Estimated by a model fitted to DFT

Q: What does estimated r2SCAN+rVV10 give for Pnma NiSi(001) on Pm-3m MgAg(100)?
A: The work per unit area to separate the interface into two free surfaces is 2.5 J m-2.

Task: estimate the estimated r2SCAN+rVV10 result for a film of Cmcm TiSi₂(001) on Cmcm TlI(111) (remark: this method failed a lab check: work of separation).
Answer: work per unit area to separate the interface into two free surfaces 0.52 J m-2